Neural-network predictions for known or invented materials (not simulated directly):

With ML-DFT-r2SCAN, we obtain for the (110) surface of MgSiN2 [Pna21] an ionization energy of 4.53 eV.